Surrogate-model predictions

Calculations on interstitial Co next to interstitial O in monoclinic HfO2 with ML-HSE06 (remark: shallow levels aren't counted) yield a transition level below conduction band (+1/0) of 3.67 eV. Calculations on the Lu-on-Al substitution and Ta at a site normally held by Al on neighbouring sites in theta-Al2O3 with ML-predicted HSE06 (remark: shallow levels aren't counted) yield a depth of the +1/0 level below the CBM of 1.72 eV. Calculations on a single Ni atom replacing Si directly beside an extra Cl atom between lattice sites in diamond cubic Si (Fd-3m) with ML-predicted HSE06 (remark: shallow levels aren't counted) yield a +1/0 level below the conduction band minimum of 0.62 eV. With surrogate HSE06, we obtain for a complex of In at a Ga site and a Ni interstitial in wurtzite GaN (P63mc) (remark: shallow levels aren't counted) a +1/0 thermodynamic level below the CBM of 1.38 eV.